Machine-learning estimates, not calculations

tetragonal V3S(100)/tetragonal TaRu(101) interface by surrogate r2SCAN+rVV10 → W_sep 4 J m-2
cubic AgCl(100)/cubic GaN(100) interface by surrogate r2SCAN+rVV10 → W_sep 1.7 J m-2
cubic InTe(110)/cubic NaBr(100) interface by surrogate r2SCAN+rVV10 (remark: this method failed a lab check: work of separation) → W_sep 0.3 J m-2
Pnma YScO3(100) on I4mm BaSrTi2O6(100) [perovskite (110)] by surrogate r2SCAN+rVV10 → W_sep 2.7 J m-2
cubic Ag2O(110)/hexagonal GaN(10-10) interface by surrogate r2SCAN+rVV10 → W_sep 1.8 J m-2
W(111) (Pm-3n)/hexagonal TaSi2(0001) interface by surrogate r2SCAN+rVV10 → W_sep 5 J m-2
orthorhombic NiSi(111)/orthorhombic ZrSi(001) interface by surrogate r2SCAN+rVV10 → W_sep 3.5 J m-2
Cmcm YSi(010) on P6/mmm BaAg5(0001) by surrogate r2SCAN+rVV10 → W_sep 1.7 J m-2
orthorhombic Ca2Ge(001)/orthorhombic RuAl2(001) interface by surrogate r2SCAN+rVV10 → W_sep 1.8 J m-2
Pnma Cr3C2(001) on Fm-3m Th(111) by surrogate r2SCAN+rVV10 → W_sep 3.6 J m-2
cubic AuZn(100)/cubic NdSb(100) interface by surrogate r2SCAN+rVV10 → W_sep 1.7 J m-2
cubic ScPt(111)/monoclinic Pt6Si5(001) interface by surrogate r2SCAN+rVV10 → W_sep 3.1 J m-2